Approximate values from a learned model:

Crystal, Space group, Method, Remark, Result
Ni(Cl2H4)(SO4), Pccn, ML-DFT-r2SCAN, -, valence-band hole effective mass 4.9 m₀
tetragonal B1 Ca1 Rh2 Zn2, P4/mmm, ML-DFT-r2SCAN, -, estimated energy gap 0.00 eV
triclinic Br3 Cl21 Cr4 Mn4 Rb4, P-1, ML-r2SCAN+U+rVV10, -, me* 9.2 m₀
Ta8Mg, I4/mmm, ML-DFT-r2SCAN, -, estimated energy gap 0.00 eV
trigonal Ga1 N2 Sc1, P3_121, ML-DFT-r2SCAN, -, bulk modulus 165 GPa
tetragonal Ge2 Ru1 Si1 Sr1, I4mm, ML-DFT-r2SCAN, -, formation energy per atom -0.43 eV per atom
monoclinic F1 Nb1 O4 Zr1, Cc, ML-DFT-r2SCAN, -, ε_elec from r2SCAN 4.43
RbAu4Sb4, P42/nmc, ML-r2SCAN+rVV10, -, formation energy per atom -0.14 eV per atom
amorphous Ge31Si8As36S25 (at.%), -, ML-r2SCAN+D3, a learned potential made the glass, per-atom formation energy -0.08 eV per atom
Li in the Rh matrix (T = 600 K), -, ML-DFT-r2SCAN, -, Gibbs energy of GB segregation -0.28 eV
rhombohedral Au2 Mg4 Rh1, R-3m, ML-DFT-r2SCAN, -, room-temperature resistivity 10.0 μΩ cm
monoclinic Pd1 Sc2 Zn6 (2 2 1) surface, C2/m, ML-DFT-r2SCAN, -, E_vac − EF 4.07 eV